Neural-network predictions for known or invented materials

We ran ML-r2SCAN on an amorphous SiO2/HfO2 gate stack with 50% Ge–50% Eu oxide dipole layer (remark: a learned potential made the glass; this method failed a lab check; the HfO2 is largely crystalline) and found that its ΔVt is -0.26 V.

When the (221) surface of Ti3SbF (Pm-3m) is calculated with ML-PBEsol, the electron work function is 3.8 eV.

When AgTiS2 (R-3m) is calculated with ML-r2SCAN, the predicted band-gap energy is 0.0 eV.

We ran ML-r2SCAN on Y3NiZn3P2 (P-62m) and found that its shear elastic modulus is 57 GPa.

When monolayer SnO/Rh(110) is calculated with ML-r2SCAN+rVV10 with HSE06 band edges (remark: this method failed a lab check), the barrier height ΦBn is 2.1 eV.

When a (10-12) slab of sodium thallide (NaTl) (P63/mmc) is calculated with ML-r2SCAN+rVV10, the electron work function is 3.0 eV.

When LaIn3Te6 (P4/ncc) is calculated with ML-HSE06, the predicted band-gap energy is 1.4 eV.

We ran ML-r2SCAN on Zn2Cu2SiS5 (C2) (at 300 K) and found that its isotope-pure lattice thermal conductivity (LTC) is 7 W/m·K.

When a single yttrium impurity atom in bcc columbium is calculated with ML-r2SCAN, the heat of solution ΔH_sol from the pure element is 1.5 eV.

When CrV2Te3 (Cmcm) is calculated with ML-r2SCAN+rVV10, the formation energy per atom is -0.5 eV per atom.

When a H interstitial in Ca4GeN4 (P21/c) is calculated with an ML model of the study of a defect (r2SCAN, against HSE06's band edges) (remark: further charges may be stable), the energy of formation of the defect with the Fermi energy at the gap centre, in the growth limit that favours it is 0.2 eV.

We ran ML-r2SCAN with HSE06 band edges on an O self-interstitial in TeP2O6 (Pmna) (in the growth that favours it most) (remark: further charges may be stable) and found that its defect formation energy E^f for a mid-gap Fermi level is 2.0 eV.

We ran ML-r2SCAN and HSE06 on BiSbTeO6 (P-31c) and found that its static dielectric constant ε0 is 35.

When YbAgSb (Pnma) is calculated with ML-r2SCAN, the predicted band-gap energy is 0.0 eV.

When a-Ge–Te–Se (27 at.% Ge, 55 at.% Te and 18 at.% Se) is calculated with ML-r2SCAN+rVV10 (remark: a learned potential made the glass), the energy of formation ΔEf is 0.0 eV per atom.

We ran ML-r2SCAN on NaZn(AsH4)3 (P21/c) and found that its hole mass is 2.6 m_0.